Surrogate-model predictions

| formula | theory | remark | work of separation [J/m²] |
|---|---|---|---|
| Y2Si2O7(111) with a Nb(110) overlayer | ML-estimated r2SCAN+rVV10 | this method failed a lab check: a work of adhesion's change between two substrates | 1.46 |
| VIr3(110)/Ba3SnO(110) | ML-estimated r2SCAN+rVV10 | - | 2.08 |